Estimates, from a fitted model

Columns: ML-estimated band gap energy [eV]; ML-estimated hardness [HV]; ML-estimated volume per atom [Å³]; ML-estimated highest phonon frequency [cm⁻¹]
Bi<sub>1.8</sub>Pr<sub>0.2</sub>Te<sub>2</sub>SeO<sub>10</sub> is 3.6, 324, 15.1, 860
VNb<sub>2</sub>MgCaO<sub>8</sub> is 1.6, 1019, 11.4, 820
MgCu2GeSe4 is 1.6, 283, 23, 310
Cs2Cd0.92Hg0.08Cl4 is 4.6, 58, 34, 260
B3ONS2 is 3.7, 711, 15.1, 1800
Ga<sub>0.02</sub>In<sub>1.98</sub>LaAs<sub>3</sub>O<sub>12</sub> is 3.9, 581, 13.4, 910
ZnAl<sub>1.99</sub>W<sub>0.01</sub>O<sub>4</sub> is 5.9, 1466, 9.5, 760
Ca<sub>2</sub>Sr<sub>2</sub>As<sub>2</sub>Se is 1.6, 277, 29, 260
Ni<sub>2</sub>NaO<sub>2</sub> is 1.5, 405, 11.2, 580
Ca<sub>0.96</sub>Eu<sub>0.04</sub>In<sub>2</sub>O<sub>4</sub> is 3.9, 720, 12.5, 610
NiSb2O5.1Si0.9 is 3.1, 627, 13.6, 920
CdBi2Te4 is 0.30, 87, 33, 140
ZrNF is 3.1, 1189, 12.4, 680
K2Al3CuS6 is 3.2, 239, 23, 520
GaRb<sub>3</sub>O<sub>2</sub> is 2.3, 139, 25, 510
orthorhombic Ba<sub>0.3</sub>Sr<sub>0.7</sub>Si<sub>2</sub> (Pnma) is 1.2, 429, 26, 460